ML estimates for real and hypothetical materials (not simulated directly):

Formula & Theory & Remark & Unrelaxed interfacial separation energy per unit area [J m-2] \\
\hline
crystalline Ag on amorphous SiO2 & ML-r2SCAN & a learned potential made the glass & 0.11 \\
TiTa on amorphous SiO2 & ML-r2SCAN & a learned potential made the glass & 3.17 \\
a-SiO2 with an OsHf overlayer & ML-r2SCAN & a learned potential made the glass & 2.52 \\
a-ZrO2 with a W3Ag overlayer & ML-r2SCAN & a learned potential made the glass & 1.56 \\
SiW on amorphous SiO2 & ML-r2SCAN & a learned potential made the glass & 0.47 \\
Sb3Si on amorphous Al2O3 with 4.5 O/nm² between them & ML-r2SCAN & a learned potential made the glass & 1.81 \\
crystalline Hf3IrC4 on amorphous HfO2 with 4.5 O/nm² between them & ML-r2SCAN & a learned potential made the glass & 3.56 \\
a-HfO2 with a Ni3Cd overlayer & ML-r2SCAN & a learned potential made the glass & 1.07 \\
a-HfO2 with an In3Ti overlayer & ML-r2SCAN & a learned potential made the glass & 0.99 \\
a-Al2O3 with a crystalline MoTiN2 overlayer, with 2 interfacial O atoms per nm² & ML-r2SCAN & a learned potential made the glass & 2.74 \\
a-HfO2 with a largely disordered Zn3Ir overlayer, with 2 interfacial O atoms per nm² & ML-r2SCAN & a learned potential made the glass & 2.43 \\
a-SiO2 with a crystalline Ti3WC4 overlayer & ML-r2SCAN & a learned potential made the glass & 0.67 \\
a-SiO2 with a crystalline TiAlN2 overlayer & ML-r2SCAN & a learned potential made the glass & 1.21 \\
crystalline MoVN2 on amorphous HfSiO4 with 4.5 O/nm² between them & ML-r2SCAN & a learned potential made the glass & 2.13 \\
a-ZrO2 with a Sb3Fe overlayer & ML-r2SCAN & a learned potential made the glass & 0.28 \\
a-HfO2 with a BaAu overlayer & ML-r2SCAN & a learned potential made the glass & 1.97 \\
a-SiO2 with an In3Al overlayer & ML-r2SCAN & a learned potential made the glass & 0.16 \\
a-HfO2 with an AuY overlayer, with 7 interfacial O atoms per nm² & ML-r2SCAN & a learned potential made the glass & 3.85 \\
AuPt on amorphous Al2O3 with 4.5 O/nm² between them & ML-r2SCAN & a learned potential made the glass & 1.89 \\
a-ZrO2 with a largely disordered Zr3Ir overlayer, with 7 interfacial O atoms per nm² & ML-r2SCAN & a learned potential made the glass & 3.72 \\
a-HfO2 with a crystalline W3AlC4 overlayer, with 2 interfacial O atoms per nm² & ML-r2SCAN & a learned potential made the glass & 3.10 \\
MnIr on amorphous Al2O3 & ML-r2SCAN & a learned potential made the glass & 1.80 \\
a-HfO2 with a Zr3Ag overlayer & ML-r2SCAN & a learned potential made the glass & 3.06 \\
Sn3Pt on amorphous ZrO2 & ML-r2SCAN & a learned potential made the glass & 0.45 \\
Y on amorphous HfSiO4 & ML-r2SCAN & a learned potential made the glass & 3.40 \\
a-HfO2 with a crystalline ZrMoC2 overlayer, with 4.5 interfacial O atoms per nm² & ML-r2SCAN & a learned potential made the glass & 3.31 \\
a-Al2O3 with a PdCd overlayer, with 7 interfacial O atoms per nm² & ML-r2SCAN & a learned potential made the glass & 2.78 \\
a-ZrO2 with a BeMo overlayer & ML-r2SCAN & a learned potential made the glass & 3.04 \\
a-Al2O3 with a W3Ti overlayer & ML-r2SCAN & a learned potential made the glass & 2.98 \\
a-ZrO2 with a BaNb overlayer, with 4.5 interfacial O atoms per nm² & ML-r2SCAN & a learned potential made the glass & 2.97 \\
a-SiO2 with a Nb3Cu overlayer & ML-r2SCAN & a learned potential made the glass & 1.50 \\
a-ZrO2 with an AgSr overlayer & ML-r2SCAN & a learned potential made the glass & 2.39 \\